Machine-learning estimates, not calculations

P63/mmc CuS(0001) on Ccce AuSn4(010) by ML-r2SCAN+rVV10 -> work of separation 0.87 J/m2
tetragonal NbGa$_{3}$ (001) on trigonal Sb$_{2}$Te (0001) by ML-r2SCAN+rVV10 -> work of separation 1.21 J/m2
tetragonal Gd$_{2}$BiO$_{2}$ (001) on monoclinic Sb$_{2}$AsS$_{2}$ (20$\bar{1}$) by ML-r2SCAN+rVV10 (remark: this method failed a lab check: work of separation) -> work of separation 2.13 J/m2
P42/mnm TaO2(100) on Pmmn TaNi3(001) by ML-r2SCAN+rVV10 -> work of separation 1.96 J/m2
RuAl (110)/Zr-terminated SrZrO$_{3}$ (010) (orthorhombic perovskite type) interface by ML-r2SCAN+rVV10 (remark: this method failed a lab check: a work of adhesion's change between two substrates) -> work of separation 1.56 J/m2
I4/mcm TiSb2(101) on Immm Na2PtO2(011) by ML-r2SCAN+rVV10 (remark: this method failed a lab check: work of separation) -> work of separation 0.9 J/m2
cubic TlBr (110) on cubic Y$_{2}$Ti$_{2}$O$_{7}$ (110) by ML-r2SCAN+rVV10 -> work of separation 0.45 J/m2
Ca (001)/TiSi (001) (FeB type) interface by ML-r2SCAN+rVV10 (remark: this method has passed no lab check, and failed one on pairs that react) -> work of separation 1.81 J/m2
Pb (001)/SrMoO$_{4}$ (112) (scheelite type) interface by ML-r2SCAN+rVV10 (remark: this method failed a lab check: a work of adhesion's change between two substrates) -> work of separation 0.4 J/m2
orthorhombic TiSi (210) on cubic LiCl (100) by ML-r2SCAN+rVV10 (remark: this method failed a lab check: work of separation) -> work of separation 0.49 J/m2
monoclinic Gd$_{3}$BiO$_{3}$ (100) on tetragonal BaHfN$_{2}$ (001) by ML-r2SCAN+rVV10 -> work of separation 0.97 J/m2
tetragonal BaTe$_{3}$ (001) on cubic BeTe (100) by ML-r2SCAN+rVV10 -> work of separation 1.11 J/m2